A machine-learned model estimated all of the following values to approximate the stated functional; they are not calculations or measurements. Some random noise has been added.

The segregation energy (minimum dopant energy over interface sites minus its energy within the semiconductor) that ML-r2SCAN meta-GGA assigns to the TaSi2/Ge (111) interface with the Li interstitial (remark: an idealized interface) is -0.2 eV.
The entry for an interstitial Ni atom at the plane of contact between W (bcc) and SiGe (001) (remark: an idealized interface) records the ML-r2SCAN meta-GGA interfacial dopant segregation energy as -2.6 eV.
Applied to Ga at a site normally held by Si at the interface that SiGe (001) forms with NbSi2 (remark: an idealized interface), ML-r2SCAN meta-GGA gives the segregation energy (negative when the best interface site is more stable than a site inside the semiconductor) as about -0.5 eV.
In the ML-r2SCAN meta-GGA description of one S atom in place of a host Si atom at the interface of amorphous Ga2O3 on Si (001) (remark: an idealized interface; a learned potential made the glass), the segregation energy (minimum dopant energy over interface sites minus its energy within the semiconductor) is about -1.6 eV.
The segregation energy (energy change on moving the dopant from inside the semiconductor to its most stable interface site) that ML-r2SCAN meta-GGA assigns to a substitutional N atom at an interface site in the Na/Ge (111) stack (remark: an idealized interface) is -1.9 eV.
For B at a site normally held by Ge located at the Ge (001)/YPb3 boundary (remark: an idealized interface), the segregation energy (negative when the best interface site is more stable than a site inside the semiconductor) expected from ML-r2SCAN meta-GGA is about -0.9 eV.
Note that the ML-r2SCAN meta-GGA segregation energy per dopant atom for a single Al interstitial at the boundary between Si (001) and a film of amorphous Hf2La2O7 (remark: an idealized interface; a learned potential made the glass) is -4.05 eV.
For the interfacial dopant segregation energy for the Te_Si substitutional defect at the junction of amorphous TiO2 and Si (001) (remark: an idealized interface; a learned potential made the glass), the ML-r2SCAN meta-GGA value is about -1.0 eV.
In the ML-r2SCAN meta-GGA description of substitutional Te on the Si site where Pd2Ge (Fe2P type) meets SiGe (001) (remark: an idealized interface), the interface segregation energy (lowest-energy interface site minus semiconductor bulk site) is -1.79 eV.
Question: For a single Ga atom replacing Si at the junction of Li and Si (111) (remark: an idealized interface), what is the minimum segregation energy (interface minus semiconductor interior, at the most favourable site) in ML-r2SCAN meta-GGA? Answer: about -1.05 eV.
Note that the ML-r2SCAN meta-GGA interfacial segregation energy (energy at the preferred interface site, taking the semiconductor interior as zero) for interstitial Sc at the Re2P (relaxed from COD 9009204)/Si (001) interface (remark: an idealized interface) is -3.18 eV.
Using ML-r2SCAN meta-GGA, we find that the interface segregation energy (referenced to the dopant inside the semiconductor, negative if the best interface site attracts it) for Sb substituting for Si at the plane of contact between TaMoN and Si (001) (remark: an idealized interface) is about -0.8 eV.
The ML-r2SCAN meta-GGA result for the bulk-to-interface transfer energy (dopant energy at the best interface site minus that in the semiconductor) of one Mn atom in an interstitial position at the junction of Rh and Ge (001) (remark: an idealized interface) is -2.83 eV.
Question: For interstitial Pt where NiB meets Si (001) (remark: an idealized interface), what is the interfacial segregation energy (energy at the preferred interface site, taking the semiconductor interior as zero) in ML-r2SCAN meta-GGA? Answer: about -2.3 eV.
The solute segregation energy (energy with the dopant at its preferred interface site less that with it in the semiconductor) obtained with ML-r2SCAN meta-GGA for the As-on-Si substitution at the boundary between Si (001) and a film of amorphous Al0.6Si0.4O1.7 (remark: an idealized interface; a learned potential made the glass) is -0.3 eV.
Estimated segregation energy per dopant atom for an interstitial H atom at the interface of Si (110) with an overlayer of Cu (remark: an idealized interface) (ML-r2SCAN meta-GGA): -1.18 eV.
The ML-r2SCAN meta-GGA functional places the interface segregation energy for a single Se atom replacing Si where Ti3Sb meets Si (001) (remark: an idealized interface) at -2.81 eV.
